Learned estimates of DFT results (not first-principles results)

Hf2Pd on InGaP2(001) by ML-r2SCAN => γ_int -0.2 J/m²